1. YMg6MoPd7 [No. 123]: ML-r2SCAN meta-GGA bulk modulus 106 GPa
2. (110) Li6LaMn2Au2 surface [No. 31]: ML-RPBE adsorption energy of OH by RPBE -1.90 eV